Hf3Se4 in C2/m, No. 12, (20-1) surface plane | ML-RPBE | RPBE adsorption energy of N -0.39 eV
Sr2Cu(BO3)2 in C2/m, No. 12 | ML-r2SCAN meta-GGA | K_0 86 GPa
gadolinium oxychloride (GdOCl) in R-3m, No. 166, (01-12) surface plane, from the bulk band edges | ML-r2SCAN meta-GGA | E_vac − E_VBM 7.26 eV
Cu3Au(111)/1L-WSSe (S side down) | ML-r2SCAN+rVV10 with HSE06 band edges (remark: this method failed a lab check) | n-type barrier height 0.47 eV
Eu2PI in R-3m, No. 166, (10-11) surface plane | ML-r2SCAN+rVV10 | surface energy per unit area 0.73 J m⁻²
Ru2B3 on AlGaSb2(001) | ML-r2SCAN with HSE06 band edges (remark: this method failed a lab check) | n-type barrier height 0.43 eV
RaMn16Ni7O48 in C2/m, No. 12 | ML-r2SCAN+U | K_0 119 GPa
LiBi2PtO6 in P21/c | ML-r2SCAN meta-GGA | modulus of rigidity (G) 44.5 GPa
Fe2P-type Pd2Si(10-10)/tetragonal BaSrTi2O6(100) [perovskite (110)] | ML-r2SCAN+rVV10 with HSE06 band edges (remark: this method failed a lab check) | n-type barrier height 0.08 eV
Pt3Ga5Ge in C2/c, No. 15, (010) surface plane | ML-r2SCAN+rVV10 | surface energy per unit area 1.26 J m⁻²
BaMgS2 in Pmmn, No. 59 | ML-r2SCAN and r2SCAN+rVV10 | electronic part of the relative permittivity (ε_el) 4.58
Sr2CaAuN in P4/mmm, (100) surface | ML-r2SCAN meta-GGA | surface energy per unit area 0.56 J m⁻²
Tutton salt Cs2Ni(SO4)2·6H2O | ML-r2SCAN+U | electron effective mass 29 m0
crystalline Mn3Zr/ZrO2 gate stack | ML-r2SCAN meta-GGA (remark: a learned potential made the glass; this method failed a lab check) | effective metal work function 3.72 eV
C16H13Cl2P in P-1, No. 2 | ML-r2SCAN meta-GGA | electronic contribution to the dielectric constant from r2SCAN 2.98
LaVS4 in I41/amd, (100) surface | ML-r2SCAN meta-GGA | E_vac − E_VBM 6.53 eV